Values estimated by a neural network for materials that may not exist (not simulated directly)

Ca (R-3m), dilute Fe solute; ML-r²SCAN+rVV10; heat of solution with respect to the pure elemental solute: 1.34 eV
(210)-oriented orthorhombic Sc2SbSe surface (No. 57); ML-PBEsol; WF: 3.60 eV
(11-1)-oriented monoclinic BaCa3Cd2O6 surface (No. 12); ML-r2SCAN; valence band maximum below the vacuum level: 4.06 eV
tetragonal BaMg2P2 (No. 121); ML-r²SCAN+rVV10; m_e*: 0.41 mₑ